Rough figures, taken from calculations and perturbed at random

α-quartz SiO2 (P3221), substitutional aluminum on the silicon sublattice paired with substitutional tin on the silicon sublattice by approximate HSE06 => binding energy of the neutral pair 0.09 eV
4H-SiC (P63mc), B on C's site next to Sc on Si's site by approximate HSE06 (remark: B_C–Sc_Si can rearrange into a lower defect) => binding energy with the Fermi level at mid-gap -0.68 eV
Si-I, single N atom replacing Si and a vacancy left by a missing Si atom side by side by approximate HSE06 => binding energy for N_Si(0) + v_Si(-1) → N_Si–v_Si(-1) 2.19 eV
monoclinic ZrO2 (P21/c), F_O substitution beside chlorine replacing an oxygen atom by approximate HSE06 => neutral complex dissociation energy 0.29 eV
wurtzite GaN, B_Ga-Sc_Ga pair by approximate HSE06 => binding energy for E_F pinned at mid-gap 0.13 eV
Hf0.5Zr0.5O2 in hafnia's polar orthorhombic form, with Hf and Zr in alternate (001) planes, Al_Hf-Ta_Hf complex by approximate HSE06 (remark: the host may rearrange around Al_Hf–Ta_Hf(+2); the host may rearrange around Al_Hf(+1)) => energy released by the reaction Al_Hf(+1) + Ta_Hf(+1) → Al_Hf–Ta_Hf(+2) 0.47 eV
cubic BN, nearest-neighbour pair of a single B vacancy and a vacant N site by approximate HSE06 (remark: v_N can rearrange into a lower defect) => binding energy of the +2 complex 2.89 eV